Y5Ga2Sn (space group I4/mcm) was studied in ML-DFT-r2SCAN, where its reflectance (650 nm) equals 53 %. Within ML-DFT-r2SCAN, Ba₃Ga₂Sb₄ (space group #12) is found to have a reflectance (650 nm) of 41 %.